A neutral tellurium vacancy defect (v_Te) in Mg2CdTe3 (Cc) (under tellurium-rich conditions) was studied in ML-r²SCAN+rVV10, where its defect formation energy equals 3.19 eV. Mo-ended MoC (0001) covered by V (110) was studied in ML-r²SCAN+rVV10 (remark: this method failed a lab check), where its work of separation equals 5.40 J/m².